Properties predicted by machine learning for possibly hypothetical materials

A neutral Zr vacancy in Cu2Zr7O6 [C2/m] (Zr-rich) was studied in ML-r²SCAN, where its ΔEf equals 1.93 eV.
Within ML-r²SCAN+rVV10, a neutral gallium monovacancy (V_Ga) in GaInSb₂ [No. 115] (under gallium-rich conditions) is found to have a ΔEf of 2.03 eV.
A neutral O vacancy in BiCu6O8 [Fm-3m] (O-rich) was studied in ML-r²SCAN, where its ΔEf equals 2.02 eV.
A neutral oxygen monovacancy (V_O) in CoZrO₃ [No. 148] (under oxygen-rich conditions) was studied in ML-r²SCAN, where its ΔEf equals 5.82 eV.
Within ML-r²SCAN, a neutral zinc monovacancy (V_Zn) in ZnGeS₃ [No. 62] (under zinc-rich conditions) is found to have a ΔEf of 3.53 eV.
A neutral O vacancy in CaMo2O7 [P21] (O-rich) was studied in ML-r²SCAN, where its ΔEf equals 4.13 eV.
A neutral silver monovacancy (V_Ag) in Cs₁₂LiAg₅SbTa₅Te₂₄ [No. 22] (under silver-rich conditions) was studied in ML-r²SCAN, where its ΔEf equals 1.24 eV.
A neutral silver monovacancy (V_Ag) in SrAg₄Zn₈ [No. 139] (under silver-rich conditions) was studied in ML-r²SCAN, where its ΔEf equals 0.78 eV.
A neutral indium monovacancy (V_In) in CsInH₃ [No. 14] (under indium-rich conditions) was studied in ML-r²SCANh, where its ΔEf equals 1.40 eV.
A neutral oxygen monovacancy (V_O) in Sr₄Sb₂O [No. 139] (under oxygen-rich conditions) was studied in ML-r²SCAN, where its ΔEf equals 6.44 eV.
A neutral magnesium monovacancy (V_Mg) in MgZnSe₂ [No. 115] (under magnesium-rich conditions) was studied in ML-r²SCAN+rVV10, where its ΔEf equals 5.40 eV.
Within ML-r²SCAN, a neutral S vacancy in Fe3Ta2S8 [Pbam] (S-rich) is found to have a ΔEf of 2.31 eV.
Within ML-r²SCAN, a neutral carbon monovacancy (V_C) in Mn₁₀GaGe₉C₂₀ [No. 82] (under carbon-rich conditions) is found to have a ΔEf of -0.16 eV.
A neutral zinc monovacancy (V_Zn) in CuMg₈Zn₆AlSe₁₆ [No. 121] (under zinc-rich conditions) was studied in ML-r²SCAN, where its ΔEf equals 2.20 eV.
Within ML-r²SCAN, a neutral yttrium monovacancy (V_Y) in Y₃AlP₄ [No. 215] (under yttrium-rich conditions) is found to have a ΔEf of 5.91 eV.
Within ML-GGA-PBEsol, a neutral Sn vacancy in Pt2MnSn [I4/mmm] (Sn-rich) is found to have a ΔEf of 1.38 eV.